Estimated by a model fitted to DFT

With ML-predicted r²SCAN+rVV10, we obtain for R-3m HgIn(01-12) on P4/mmm TiAl(101) a work of separation of 2.07 J/m².
Calculations on F-43m TiPtSn(100) on Pm-3m KMgF3(100) with ML-predicted r²SCAN+rVV10 yield a work of separation of 0.44 J/m².
Calculations on P4/mmm TiAlN2(001) [rock salt (100)] on P6_3/mmc Zr2InN(0001) with ML-predicted r²SCAN+rVV10 yield a work of separation of 3.18 J/m².
With ML-predicted r²SCAN+rVV10, we obtain for Imma Zn2SnO4(010) [spinel (110)] on P-4m2 AlInAs2(100) [zincblende (110)] a work of separation of 2.37 J/m².
Calculations on Pm-3m TiIr3(100) on I-4m2 KGa3(112) with ML-predicted r²SCAN+rVV10 (remark: this method failed a lab check: work of separation) yield a work of separation of 3.6 J/m².
Calculations on P-3m1 La2O2S(01-11) on P42/mmc PtS(110) with ML-predicted r²SCAN+rVV10 yield a work of separation of 0.89 J/m².
With ML-predicted r²SCAN+rVV10, we obtain for P6/mmm VB2(10-11) on R-3m PtCoO2(11-20) a work of separation of 2.53 J/m².
Calculations on C2/m Sr2Ru3O10(100) on P-3m1 ZrS2(0001) with ML-predicted r²SCAN+rVV10 (remark: this method failed a lab check: work of separation) yield a work of separation of 0.39 J/m².
With ML-predicted r²SCAN+rVV10, we obtain for Pbam Pb3O4(110) on Fm-3m Rb2PtCl6(111) a work of separation of 0.31 J/m².
With ML-predicted r²SCAN+rVV10, we obtain for Pm-3m MgAg(100) on Pbca ZnAs(100) (remark: this method failed a lab check: work of separation) a work of separation of 1.33 J/m².
Calculations on P-3m1 La2O2S(01-11) on P4/nmm SrTiN2(001) with ML-predicted r²SCAN+rVV10 yield a work of separation of 0.96 J/m².
With ML-predicted r²SCAN+rVV10, we obtain for Fm-3m Fe3Si(110) on R-3 ZnSnF6(01-12) (remark: this method failed a lab check: work of separation) a work of separation of 0.61 J/m².
Calculations on P-3m1 Ti2O(10-10) on Fm-3m Cu(110) with ML-predicted r²SCAN+rVV10 yield a work of separation of 3.97 J/m².
Calculations on P2_1/m TiS3(10-1) on Fm-3m PbTe(100) with ML-predicted r²SCAN+rVV10 yield a work of separation of 0.37 J/m².
With ML-predicted r²SCAN+rVV10, we obtain for Pm-3n Mo3Ga(110) on Pnma LaLuO3(001) (remark: this method failed a lab check: work of separation) a work of separation of 2.08 J/m².
Calculations on Pnma LaAsTe(001) on F-43m AlAs(100) with ML-predicted r²SCAN+rVV10 yield a work of separation of 1.16 J/m².
Calculations on P42/mnm CoF2(101) on P212121 BaSiO3(001) with ML-predicted r²SCAN+rVV10 yield a work of separation of 1.08 J/m².
With ML-predicted r²SCAN+rVV10, we obtain for Pnma Ni3B(010) on Fm-3m VH2(110) a work of separation of 4.47 J/m².
With ML-predicted r²SCAN+rVV10, we obtain for P4/mmm BaNb7O9(001) on Imm2 SrSi6N8(100) (remark: this method failed a lab check: work of separation) a work of separation of 1.07 J/m².
Calculations on Fm-3m Pt(110) on Fd-3m YIr2(110) with ML-predicted r²SCAN+rVV10 yield a work of separation of 4.41 J/m².
With ML-predicted r²SCAN+rVV10, we obtain for P6_3/m Nb3Te4(10-10) on I4/mcm Mo2B(001) a work of separation of 2.26 J/m².
With ML-predicted r²SCAN+rVV10, we obtain for P6/mmm ZrB2(10-11) on P4_2/mnm CrO2(100) a work of separation of 2.93 J/m².
Calculations on P-6m2 TaN(10-10) on Ibam SiSe2(110) with ML-predicted r²SCAN+rVV10 (remark: this method failed a lab check: work of separation) yield a work of separation of 0.27 J/m².
Calculations on Im-3m Cr(110) on Fm-3m Rh2P(100) with ML-predicted r²SCAN+rVV10 yield a work of separation of 5.22 J/m².
With ML-predicted r²SCAN+rVV10, we obtain for P-31m Ta2N(11-2-1) on P4_2/mnm GeO2(100) (remark: this method failed a lab check: work of separation) a work of separation of 3.33 J/m².
With ML-predicted r²SCAN+rVV10, we obtain for Cmcm TiSi2(021) on P6_3/mmc Hf(10-11) a work of separation of 4.2 J/m².
With ML-predicted r²SCAN+rVV10, we obtain for Fd-3m YIr2(110) on P2_1/c Bi2O3(10-1) (remark: this method failed a lab check: work of separation) a work of separation of 1.7 J/m².
With ML-predicted r²SCAN+rVV10, we obtain for Zr(0001) on SnO2(100) (rutile structure) (remark: this method failed a lab check: a work of adhesion's change between two substrates) a work of separation of 5.53 J/m².
With ML-predicted r²SCAN+rVV10, we obtain for P6_3/mmc Zr(10-10) on P4_2/mnm RuIn3(001) (remark: this method failed a lab check: work of separation) a work of separation of 2.95 J/m².
Calculations on Pm-3n Nb3Te(111) on Pm-3m TiRu(111) with ML-predicted r²SCAN+rVV10 yield a work of separation of 5.37 J/m².
Calculations on Fm-3m Al(111) on Pmc2_1 ScAlN2(110) [wurtzite (10-10)] with ML-predicted r²SCAN+rVV10 (remark: this method failed a lab check: work of separation) yield a work of separation of 1.83 J/m².
Calculations on P4/mmm TiAl(001) on P4mm PbTiO3(100) with ML-predicted r²SCAN+rVV10 (remark: this method failed a lab check: work of separation) yield a work of separation of 3.83 J/m².